Estimates for ideal, clean interfaces

{"formula": "orthorhombic RuAl2 (111) covered by orthorhombic Ag3Sn (100)", "xc": "ML-predicted r²SCAN+rVV10", "remark": "this method failed a lab check: work of separation", "work of separation [J/m2]": 2.08}
{"formula": "P-3m1 La2O2S(0001) on I4/mcm CsN3(110)", "xc": "ML-predicted r²SCAN+rVV10", "work of separation [J/m2]": 0.18}
{"formula": "rhombohedral AlF3 (10-14) covered by cubic Pb (110)", "xc": "ML-predicted r²SCAN+rVV10", "remark": "this method failed a lab check: work of separation", "work of separation [J/m2]": 0.33}
{"formula": "cubic GaP (111)B covered by cubic Cu (110)", "xc": "ML-predicted r²SCAN+rVV10", "remark": "this method failed a lab check: work of separation", "work of separation [J/m2]": 2.34}
{"formula": "I4/mcm CuAl2(101) on P21/c Ca3WO6(10-1)", "xc": "ML-predicted r²SCAN+rVV10", "remark": "this method failed a lab check: work of separation", "work of separation [J/m2]": 1.62}
{"formula": "trigonal Sm2O2Se (01-11) covered by orthorhombic BaZnF4 (110)", "xc": "ML-predicted r²SCAN+rVV10", "work of separation [J/m2]": 1.02}
{"formula": "cubic C (110) covered by cubic Ni3Si (100)", "xc": "ML-predicted r²SCAN+rVV10", "remark": "this method failed a lab check: work of separation", "work of separation [J/m2]": 5.1}
{"formula": "Pm-3m VTc(110) on P2/c ScNbO4(110)", "xc": "ML-predicted r²SCAN+rVV10", "remark": "this method failed a lab check: work of separation", "work of separation [J/m2]": 1.94}
{"formula": "cubic AuZn (100) covered by orthorhombic NiSb2 (101)", "xc": "ML-predicted r²SCAN+rVV10", "work of separation [J/m2]": 1.88}
{"formula": "rhombohedral YOF (0001) covered by tetragonal Ca2ZnN2 (110)", "xc": "ML-predicted r²SCAN+rVV10", "work of separation [J/m2]": 0.56}
{"formula": "orthorhombic LaBO3 (101) covered by orthorhombic HfSi (210)", "xc": "ML-predicted r²SCAN+rVV10", "remark": "this method failed a lab check: work of separation", "work of separation [J/m2]": 1.22}
{"formula": "orthorhombic Sc2Te3 (001) covered by cubic Al (100)", "xc": "ML-predicted r²SCAN+rVV10", "remark": "this method failed a lab check: work of separation", "work of separation [J/m2]": 0.63}
{"formula": "BaF2 (110)/Ni (111) interface", "xc": "ML-predicted r²SCAN+rVV10", "remark": "this method failed a lab check: a work of adhesion's change between two substrates", "work of separation [J/m2]": 0.51}
{"formula": "Fm-3m Li2Se(110) on P21/c As2Se3(010)", "xc": "ML-predicted r²SCAN+rVV10", "work of separation [J/m2]": 0.39}
{"formula": "P6/mmm YbSi2(11-21) on P-62m Pd2Si(11-21)", "xc": "ML-predicted r²SCAN+rVV10", "work of separation [J/m2]": 2.29}
{"formula": "cubic NiAl (110) covered by cubic TmMg (100)", "xc": "ML-predicted r²SCAN+rVV10", "work of separation [J/m2]": 2.83}